Output of a DFT surrogate (not calculations)

Within ML-DFT-r2SCAN, Y4Al19Pd14 (Pm-3m) is found to have a G-modulus of 63 GPa.
a (010)-oriented LiLa3Ga10 surface (Pmmm, no. 47) was studied in ML-DFT-r2SCAN, where its E_vac − EF equals 3.7 eV.
Within ML-DFT-r2SCAN, a largely disordered CrZr electrode on a-ZrO2, interfacial oxygen 7 nm⁻² (remark: a learned potential made the glass) is found to have an unrelaxed Wad of 3.6 J/m2.
Ni hopping between interstitial positions in NiTiO3 (R-3, no. 148) (ion charge: 2, path: the easiest) was studied in ML-r²SCAN on a learned potential's paths, where its migration energy equals 2.4 eV.